Neural-network predictions (not calculations).

Calculations on HfIrY (Pnma, orthorhombic) with ML-r2SCAN yield a resistivity ρ at 300 K of 84 μΩ cm.